Values estimated by a neural network (not simulated directly).

a-Ge–As–S (28 at.% Ge, 11 at.% As and 61 at.% S)
functional: ML-r²SCAN+D3
remark: a learned potential made the glass
formation energy: -0.22 eV/atom

a-Ge–Si–Sb–Se–S (20 at.% Ge, 27 at.% Si, 6 at.% Sb, 10 at.% Se and 37 at.% S)
functional: ML-r²SCAN+D3
remark: a learned potential made the glass
formation energy: -0.26 eV/atom

a-GaTaYOx (Ga:Ta:Y = 79:15:6)
functional: ML-r²SCAN
remark: a learned potential made the glass
formation energy: -2.46 eV/atom

a-Al0.49Mg0.28Ge0.23Ox
functional: ML-r²SCAN
remark: a learned potential made the glass
formation energy: -2.80 eV/atom

a-Ga–As–S (25 at.% Ga, 40 at.% As and 35 at.% S)
functional: ML-r²SCAN+D3
remark: a learned potential made the glass
formation energy: -0.32 eV/atom

a-Al0.56Mg0.24La0.2Ox
functional: ML-r²SCAN
remark: a learned potential made the glass
formation energy: -3.19 eV/atom

amorphous As15Sb12S60Te13
functional: ML-r²SCAN+D3
remark: a learned potential made the glass
formation energy: -0.03 eV/atom

amorphous Sb35S15Te50
functional: ML-r²SCAN+D3
remark: a learned potential made the glass
formation energy: -0.04 eV/atom

amorphous W38Y31Si31 oxide
functional: ML-r²SCAN
remark: a learned potential made the glass
formation energy: -2.88 eV/atom

a-Si0.54Ta0.29Sc0.17Ox
functional: ML-r²SCAN
remark: a learned potential made the glass
formation energy: -3.03 eV/atom

a-Ga–Ge–Se (27 at.% Ga, 12 at.% Ge and 61 at.% Se)
functional: ML-r²SCAN+D3
remark: a learned potential made the glass
formation energy: -0.47 eV/atom

a-GeYOx (Ge:Y = 99:1)
functional: ML-r²SCAN
remark: a learned potential made the glass
formation energy: -2.11 eV/atom